# Values estimated by a neural network for possibly hypothetical materials (not simulated directly)

crystal	method	remark	result
K0.5Ag0.5TaO3/LaLuO3 interface, coherently strained to (001)-oriented Ba0.5Pb0.5Zr0.5Sn0.5O3	an ML model of a dielectric-dependent hybrid + SOC	this method failed a lab check	valence band lineup (K0.5Ag0.5TaO3 measured from LaLuO3) 0.01 eV
KNbO3/Ba0.5Sr0.5TiO3 on K0.5Na0.5Ta0.75Nb0.25O3(001)	an ML model of a dielectric-dependent hybrid + SOC	this method failed a lab check	valence band lineup (KNbO3 measured from Ba0.5Sr0.5TiO3) -0.26 eV
BiScO3/CaZrO3 interface, coherently strained to (001)-oriented KNbO3	an ML model of a dielectric-dependent hybrid + SOC	this method failed a lab check	valence band lineup (BiScO3 measured from CaZrO3) 1.25 eV
β-Al1.5In0.25Ga0.25O3/β-In0.5Ga1.5O3 interface, coherently strained to (−201)-oriented β-Al0.5In0.5GaO3	an ML model of a dielectric-dependent hybrid + SOC	this method failed a lab check	valence band lineup (β-Al1.5In0.25Ga0.25O3 measured from β-In0.5Ga1.5O3) -0.44 eV
NaSbO3/AgSbO3 interface, coherently strained to (001)-oriented BaHf0.25Ti0.75O3	an ML model of a dielectric-dependent hybrid + SOC	this method failed a lab check	valence band lineup (NaSbO3 measured from AgSbO3) -1.10 eV
NaSbO3/CaHfO3 interface, coherently strained to (001)-oriented LaAl0.75Sc0.25O3	an ML model of a dielectric-dependent hybrid + SOC	this method failed a lab check	valence band lineup (NaSbO3 measured from CaHfO3) -0.67 eV
β-Al0.5In0.5GaO3/β-Al0.25In0.5Ga1.25O3 on β-Ga2O3(001)	an ML model of a dielectric-dependent hybrid + SOC	this method failed a lab check	valence band lineup (β-Al0.5In0.5GaO3 measured from β-Al0.25In0.5Ga1.25O3) 0.03 eV
CaZr0.5Ge0.5O3/SrSnO3 interface, coherently strained to (001)-oriented Ba0.5Pb0.5TiO3	an ML model of a dielectric-dependent hybrid + SOC	this method failed a lab check	valence band lineup (CaZr0.5Ge0.5O3 measured from SrSnO3) 0.30 eV